ML-r2SCAN with hybrid band edges predicts that amorphous Ti0.7Ta0.3O2.15 on Si3Ge (remark: a learned potential made the glass; this method failed a lab check) has an electron barrier of 0.43 eV.
ML-r2SCAN with hybrid band edges predicts that a-B₂O₃/In₂AsP (remark: a learned potential made the glass; this method failed a lab check) has an electron barrier of 5.11 eV.
ML-r2SCAN with hybrid band edges predicts that a-Ge₂Nb₂O₉/GaN (remark: a learned potential made the glass; this method failed a lab check) has an electron barrier of 1.14 eV.
ML-r2SCAN with hybrid band edges gives a-Bi₀.₇B₀.₃O₁.₅/Si (remark: a learned potential made the glass; this method failed a lab check) an electron barrier of 0.47 eV.
ML-r2SCAN with hybrid band edges gives a-Sr₀.₈Si₀.₂O₁.₂/single-layer WSe₂ (remark: a learned potential made the glass; this method failed a lab check) an electron barrier of 2.85 eV.
ML-r2SCAN with hybrid band edges gives a-Pr₀.₅La₀.₅O₀.₉₁N₀.₃₉/GaN (remark: a learned potential made the glass; this method failed a lab check; 4f levels left out) an electron barrier of 0.49 eV.
ML-r2SCAN with hybrid band edges gives a-La₂Si₂O₇/3C-SiC (remark: a learned potential made the glass; this method failed a lab check) an electron barrier of 3.41 eV.
ML-r2SCAN with hybrid band edges, after melting in r2SCAN gives amorphous Ca0.7Nb0.3O1.45 on Si (remark: this method failed a lab check) an electron barrier of 1.06 eV.